Estimates for ideal, clean interfaces

- interface between Y (0001) and B-ended ReB2 (0001) (rhenium diboride structure): ML-estimated r2SCAN+rVV10 (remark: this method has passed no lab check, and failed one on pairs that react) work of separation (WoS) 3.84 J/m²
- Pnnm RuAs2(010) on P4/nmm LaSF(101): ML-estimated r2SCAN+rVV10 work of interfacial separation 0.91 J/m²